Machine-learning estimates, not calculations

compound & method & remark & work of separation [J m⁻²] \\
\hline
Zn(0001) on N-ended Ti3AlN(111) (antiperovskite structure) & ML-r²SCAN+rVV10 & this method has passed no lab check, and failed one on pairs that react & 1.69 \\
YGa$_2$(10$\bar{1}$1)/Na(100) junction & ML-r²SCAN+rVV10 & - & 0.99 \\
Zn(0001)/δ-MoN-type MoN(10$\bar{1}$0) interface & ML-r²SCAN+rVV10 & this method has passed no lab check, and failed one on pairs that react & 1.35 \\
LiZn(100)/MgPd(110) junction & ML-r²SCAN+rVV10 & - & 1.9 \\
TaP(001)/KBr(100) junction & ML-r²SCAN+rVV10 & this method failed a lab check: work of separation & 0.67 \\
P63/mmc V2GaC(0001) on Pm-3m LaMg(100) & ML-r²SCAN+rVV10 & - & 2.74 \\
Pb(111)/YSi(001) junction & ML-r²SCAN+rVV10 & - & 1.3 \\
PdSi(011)/MnS(100) junction & ML-r²SCAN+rVV10 & this method failed a lab check: work of separation & 1.04 \\
SnS$_2$(0001)/B$_6$As(01$\bar{1}$2) junction & ML-r²SCAN+rVV10 & - & 1.44 \\
Mg(0001)/anti-anatase-type Mo$_2$N(100) interface & ML-r²SCAN+rVV10 & this method has passed no lab check, and failed one on pairs that react & 2.33 \\
LaTe(100)/MgF$_2$(100) junction & ML-r²SCAN+rVV10 & this method failed a lab check: work of separation & 0.68 \\
Cu$_3$Au(110)/HfSi(110) junction & ML-r²SCAN+rVV10 & - & 3.16 \\
CoGa(110)/GeS(100) junction & ML-r²SCAN+rVV10 & this method failed a lab check: work of separation & 1.03 \\
Pt(100)/hexagonal Co(0001) junction & ML-r²SCAN+rVV10 & - & 4.73 \\
LaRh(001)/InP(100) junction & ML-r²SCAN+rVV10 & this method failed a lab check: work of separation & 2.88 \\
MnAs(10$\bar{1}$0)/SrAgP(0001) junction & ML-r²SCAN+rVV10 & this method failed a lab check: work of separation & 0.94 \\